Q: What does ML-HSE06 + SOC give for the In₀.₀₆₂₅Ga₀.₉₃₇₅As/magnesium sulfide heterojunction, (001) orientation, at the in-plane lattice constant of GaAs (remark: this method failed a lab check)?
A: The electron barrier from the first layer into the second is 0.64 eV.